Compound; Method; Result
interface of MgS₀.₉₃₇₅Te₀.₀₆₂₅ with Hg₀.₂₅Zn₀.₇₅S, strained to ZnSe (001); ML-HSE06 + SOC; estimated bandgap of Hg₀.₂₅Zn₀.₇₅S 2.17 eV
Al0.875Ga0.125As/Al0.1875Ga0.8125As on GaP(001); ML-HSE06 + SOC; estimated bandgap of Al₀.₁₈₇₅Ga₀.₈₁₂₅As 1.54 eV
In0.6875Ga0.3125As0.5625P0.4375/Zn0.3125Cd0.6875S0.4375Se0.5625 on In0.625Ga0.375As(110); ML-HSE06 + SOC; estimated bandgap of Zn₀.₃₁₂₅Cd₀.₆₈₇₅S₀.₄₃₇₅Se₀.₅₆₂₅ 1.77 eV
interface of In₀.₃₁₂₅Ga₀.₆₈₇₅As with Cd₀.₅₆₂₅Mg₀.₄₃₇₅S₀.₅₆₂₅Se₀.₄₃₇₅, strained to InP (001); ML-HSE06 + SOC; estimated bandgap of Cd₀.₅₆₂₅Mg₀.₄₃₇₅S₀.₅₆₂₅Se₀.₄₃₇₅ 2.53 eV
interface of In₀.₈₇₅Al₀.₁₂₅As with In₀.₈₁₂₅Al₀.₁₈₇₅P, strained to GaAs (001); ML-HSE06 + SOC; estimated bandgap of In₀.₈₁₂₅Al₀.₁₈₇₅P 1.85 eV
interface of In₀.₈₇₅Ga₀.₁₂₅As with In₀.₈₁₂₅Al₀.₁₈₇₅As, strained to InP (001); ML-HSE06 + SOC; estimated bandgap of In₀.₈₁₂₅Al₀.₁₈₇₅As 0.75 eV
interface of Al₀.₇₅Ga₀.₂₅P with GaAs₀.₈₇₅P₀.₁₂₅, strained to InAs (110); ML-HSE06 + SOC; estimated bandgap of GaAs₀.₈₇₅P₀.₁₂₅ 0.251 eV
interface of In₀.₃₇₅Al₀.₆₂₅As₀.₆₂₅P₀.₃₇₅ with Ge₀.₉₀₆₂₅Sn₀.₀₉₃₇₅, strained to GaAs (110); ML-HSE06 + SOC; estimated bandgap of Ge₀.₉₀₆₂₅Sn₀.₀₉₃₇₅ 0.358 eV
interface of In₀.₇₅Al₀.₂₅P with AlAs₀.₂₅Sb₀.₇₅, strained to GaAs₀.₅₆₂₅Sb₀.₄₃₇₅ (110); ML-HSE06 + SOC; estimated bandgap of AlAs₀.₂₅Sb₀.₇₅ 1.06 eV
interface of Al₀.₆₂₅Ga₀.₃₇₅As₀.₈₇₅P₀.₁₂₅ with AlAs, strained to Al₀.₁₂₅Ga₀.₈₇₅P (001); ML-HSE06 + SOC; estimated bandgap of AlAs 1.57 eV
In0.125Ga0.875Sb/Al0.5Ga0.5As0.8125Sb0.1875 on GaSb(001); ML-HSE06 + SOC; estimated bandgap of Al₀.₅Ga₀.₅As₀.₈₁₂₅Sb₀.₁₈₇₅ 0.67 eV
interface of GaAs with Si, strained to Ge (110); ML-HSE06 + SOC; estimated bandgap of Si 0.88 eV
Hg0.6875Mg0.3125Se/InAs0.75Sb0.25 on InAs(001); ML-HSE06 + SOC; estimated bandgap of InAs₀.₇₅Sb₀.₂₅ 0.099 eV
interface of Si₀.₅Ge₀.₄₀₆₂₅Sn₀.₀₉₃₇₅ with Si₀.₆₈₇₅Ge₀.₃₁₂₅, strained to Si₀.₂₈₁₂₅Ge₀.₇₁₈₇₅ (110); ML-HSE06 + SOC; estimated bandgap of Si₀.₆₈₇₅Ge₀.₃₁₂₅ 0.93 eV
In0.5625Al0.1875Ga0.25As0.5P0.5/AlP on GaAs(001); ML-HSE06 + SOC; estimated bandgap of AlP 1.89 eV
interface of MgS₀.₁₂₅Se₀.₀₆₂₅Te₀.₈₁₂₅ with Hg₀.₄₃₇₅Cd₀.₅₆₂₅S₀.₃₇₅Te₀.₆₂₅, strained to CdTe (110); ML-HSE06 + SOC; estimated bandgap of Hg₀.₄₃₇₅Cd₀.₅₆₂₅S₀.₃₇₅Te₀.₆₂₅ 0.351 eV
Al0.25Ga0.75P/GaAs on AlP(001); ML-HSE06 + SOC; estimated bandgap of GaAs 1.41 eV
interface of In₀.₁₈₇₅Al₀.₂₅Ga₀.₅₆₂₅As with Ge₀.₉₃₇₅Sn₀.₀₆₂₅, strained to GaAs (001); ML-HSE06 + SOC; estimated bandgap of Ge₀.₉₃₇₅Sn₀.₀₆₂₅ 0.490 eV
interface of GaSb with CdSe, strained to Cd₀.₇₅Mg₀.₂₅Se (110); ML-HSE06 + SOC; estimated bandgap of CdSe 1.38 eV
interface of AlP₀.₅₆₂₅Sb₀.₄₃₇₅ with Zn₀.₈₇₅Mg₀.₁₂₅S₀.₅Se₀.₅, strained to Al₀.₅₆₂₅Ga₀.₄₃₇₅As (001); ML-HSE06 + SOC; estimated bandgap of Zn₀.₈₇₅Mg₀.₁₂₅S₀.₅Se₀.₅ 2.69 eV
In0.9375Ga0.0625As/Hg0.375Mg0.625S0.9375Se0.0625 on Zn0.125Cd0.875Se(001); ML-HSE06 + SOC; estimated bandgap of Hg₀.₃₇₅Mg₀.₆₂₅S₀.₉₃₇₅Se₀.₀₆₂₅ 2.03 eV
In0.3125Ga0.6875As0.4375P0.5625/Hg0.0625Mg0.9375S0.8125Se0.1875 on GaAs(001); ML-HSE06 + SOC; estimated bandgap of Hg₀.₀₆₂₅Mg₀.₉₃₇₅S₀.₈₁₂₅Se₀.₁₈₇₅ 3.53 eV
interface of Al₀.₁₈₇₅Ga₀.₈₁₂₅As with Si₀.₁₅₆₂₅Ge₀.₈₄₃₇₅, strained to GaAs (001); ML-HSE06 + SOC; estimated bandgap of Si₀.₁₅₆₂₅Ge₀.₈₄₃₇₅ 0.84 eV
GaAs/In0.125Al0.875As on AlAs(001); ML-HSE06 + SOC; estimated bandgap of In₀.₁₂₅Al₀.₈₇₅As 1.90 eV
interface of Si₀.₆₅₆₂₅Ge₀.₃₁₂₅Sn₀.₀₃₁₂₅ with Si₀.₇₈₁₂₅Ge₀.₂₁₈₇₅, strained to Ge (001); ML-HSE06 + SOC; estimated bandgap of Si₀.₇₈₁₂₅Ge₀.₂₁₈₇₅ 0.526 eV
GaAs0.0625P0.375Sb0.5625/In0.4375Ga0.5625As on GaAs(110); ML-HSE06 + SOC; estimated bandgap of In₀.₄₃₇₅Ga₀.₅₆₂₅As 0.80 eV
interface of Al₀.₈₁₂₅Ga₀.₁₈₇₅As with GaP, strained to Al₀.₃₇₅Ga₀.₆₂₅P (001); ML-HSE06 + SOC; estimated bandgap of GaP 2.20 eV
interface of Al₀.₆₂₅Ga₀.₃₇₅Sb with In₀.₆₂₅Ga₀.₃₇₅As₀.₆₂₅Sb₀.₃₇₅, strained to InAs (001); ML-HSE06 + SOC; estimated bandgap of In₀.₆₂₅Ga₀.₃₇₅As₀.₆₂₅Sb₀.₃₇₅ 0.175 eV
interface of InAs with In₀.₆₂₅Al₀.₁₂₅Ga₀.₂₅As, strained to InAs₀.₆₂₅P₀.₃₇₅ (001); ML-HSE06 + SOC; estimated bandgap of In₀.₆₂₅Al₀.₁₂₅Ga₀.₂₅As 0.578 eV
InAs0.875Sb0.125/GaSb on InAs(001); ML-HSE06 + SOC; estimated bandgap of GaSb 0.602 eV
interface of Al₀.₆₂₅Ga₀.₃₇₅As₀.₈₁₂₅P₀.₁₈₇₅ with Al₀.₇₅Ga₀.₂₅As, strained to Ge (110); ML-HSE06 + SOC; estimated bandgap of Al₀.₇₅Ga₀.₂₅As 1.95 eV
interface of GaAs with GaAs₀.₈₁₂₅P₀.₁₈₇₅, strained to AlP₀.₆₂₅Sb₀.₃₇₅ (001); ML-HSE06 + SOC; estimated bandgap of GaAs₀.₈₁₂₅P₀.₁₈₇₅ 1.23 eV